Estimates from a network trained on simulations:

We ran ML-r2SCAN+rVV10 on CaBe2Sb2 [C2/m] (at 300 K) and found that its heat capacity weighted anharmonic linewidth percent of frequency is 1.09.

We ran ML-DFT-r2SCAN on MgScBO4 [Pnma] (at 300 K) and found that its heat capacity weighted anharmonic linewidth percent of frequency is 1.39.

When Cd3AsI2Cl [Pm, monoclinic] (at T = 300 K) is calculated with ML-r2SCAN+rVV10, the heat capacity weighted anharmonic linewidth percent of frequency is 6.04.

We ran ML-DFT-r2SCAN on Ba3RuO6 [P2_1/c, monoclinic] (at T = 300 K) and found that its heat capacity weighted anharmonic linewidth percent of frequency is 6.14.

When Ho4Si2O7S3 [I4_1/amd, tetragonal] (at T = 300 K) is calculated with ML-DFT-r2SCAN, the heat capacity weighted anharmonic linewidth percent of frequency is 3.30.

We ran ML-DFT-r2SCAN on Na4Al3Si3O12Br [P-43n, cubic] (at T = 300 K) and found that its heat capacity weighted anharmonic linewidth percent of frequency is 2.24.

We ran ML-r2SCAN+U on NiMn4O8 [C2/m] (at 300 K) and found that its heat capacity weighted anharmonic linewidth percent of frequency is 1.24.

We ran ML-DFT-r2SCAN on BaCo(SO4)2 [P-1, triclinic] (at T = 300 K) and found that its heat capacity weighted anharmonic linewidth percent of frequency is 6.24.

We ran ML-DFT-r2SCAN on La3AsO7 [Cmcm, orthorhombic] (at T = 300 K) and found that its heat capacity weighted anharmonic linewidth percent of frequency is 4.75.

When CaHI [P4/nmm, tetragonal] (at T = 300 K) is calculated with ML-r2SCAN+rVV10, the heat capacity weighted anharmonic linewidth percent of frequency is 2.51.

We ran ML-DFT-r2SCAN on AgErW2O8 [P2/c, monoclinic] (at T = 300 K) and found that its heat capacity weighted anharmonic linewidth percent of frequency is 3.46.

When LaScSO6 [P-31c, trigonal] (at T = 300 K) is calculated with ML-DFT-r2SCAN, the heat capacity weighted anharmonic linewidth percent of frequency is 1.92.

When LiMgZnAlS4 [Pc, monoclinic] (at T = 300 K) is calculated with ML-DFT-r2SCAN, the heat capacity weighted anharmonic linewidth percent of frequency is 1.07.

When Sr2GaBSe5 [Cmc2_1, orthorhombic] (at T = 300 K) is calculated with ML-r2SCAN+rVV10, the heat capacity weighted anharmonic linewidth percent of frequency is 2.97.

When Ni(BF4)F [C2/c] (at 300 K) is calculated with ML-DFT-r2SCAN, the heat capacity weighted anharmonic linewidth percent of frequency is 5.34.

We ran ML-r2SCAN+U on AgAlNb2O7 [Amm2, orthorhombic] (at T = 300 K) and found that its heat capacity weighted anharmonic linewidth percent of frequency is 5.32.